Approximate values from a learned model for materials that may not exist (not calculations):

ML-r2SCAN+rVV10 run on amorphous SbTeS (atomic ratio Sb:Te:S = 27:28:45) (remark: a learned potential made the glass) finished: Young's modulus = 20.5 GPa